Machine-learning estimates, not calculations

## Y (0001) on a FeB-type TiB (210) substrate
ML-r²SCAN+rVV10 results
remark: this method has passed no lab check, and failed one on pairs that react
work of separation: 3.1 J/m²

## Ca4Bi2O (001) with a NbC (100) overlayer
ML-r²SCAN+rVV10 results
remark: this method failed a lab check: work of separation
work of separation: 0.8 J/m²

## β-W (110) with a Ti2GaN (0001) overlayer
ML-r²SCAN+rVV10 results
work of separation: 5.3 J/m²

## Ti3AlN (110) with a Ti2C (110) overlayer
ML-r²SCAN+rVV10 results
work of separation: 4.8 J/m²